These calculated values have been blurred a little, so none is exact.

The value we adopt for the approximate PBE0 binding energy (positive if they attract) (C_O(0) + Ga_i(+1) → C_O–Ga_i(+1)) of C on O's site next to interstitial Ga in beta-Ga2O3 (C2/m) is 3.33 eV.
For Sc migration by the vacancy mechanism in CdTe (F-43m, zinc-blende, on Cd's site, paired with a vacancy of Cd, charge -1), we find the approximate r2SCAN migration barrier (in all three dimensions) to be about 0.54 eV.
Applied to the F_C–Ti_Si center in 4H-SiC, approximate HSE06 gives the metastable transition level below conduction band (+3/+2) as about 2.4 eV.
If approximate r2SCAN (Ansatz, on a learned potential's structure, mesh ang: 48) is used for a Σ19(331) grain boundary in Rh with H in hole 2 and Si for its tight atom, the resulting segregation energy per defect is -0.31 eV.
For the Zn_Al–v_Al center in α-Al2O3 (No. 167) (remark: Zn_Al–v_Al can rearrange into a lower defect), the approximate r2SCAN transition level above valence band (-2/-3) is 1.14 eV.
Modelling substitutional Bi on the N site at the In0.25Ga0.75N/GaN(0001) interface (2.85×10¹⁴ cm⁻²) with approximate HSE06, one finds that the segregation energy (from the interior of In0.25Ga0.75N) is about -0.05 eV.
The approximate r2SCAN (VASP, relaxed) value of the segregation energy from the bulk for P_Ge on the film side of the a-Ti0.33(Si,Ge)0.67/Si0.5Ge0.5 interface (site 5, coordinated by 3 Ti and 2 Si, sample 3) is -1.3 eV.
For reference, the approximate HSE06 shift of the band offsets (Ge less Si) for Pb_Ge or Pb_Si at the Ge/Si(110) interface (1.59×10¹⁴ cm⁻²) is 0.00 eV.
The binding energy (positive if they attract) (between neutral defects) that approximate HSE06 assigns to the In_Ga–In_Ga center in beta-Ga2O3 is about 0.25 eV.
The approximate r2SCAN data give the migration barrier (in all three dimensions) for the Mg–vacancy pair moving on the Ti sublattice in rocksalt TiC (No. 225) (remark: The search reached its limit of time before it had tried every likely hop, so a lower path is likelier than usual; In r2SCAN the search met a form with two or more host atoms on other elements' sites, 3.7 eV under the path's top; The C atoms round a vacancy of Ti can bond to each other in many ways, of which a search meets only some) as 6.34 eV.
Note that the approximate r2SCAN vacancy formation energy for the Ru–vacancy pair moving on the Rh sublattice in fcc Rh (No. 225) is about 1.57 eV.
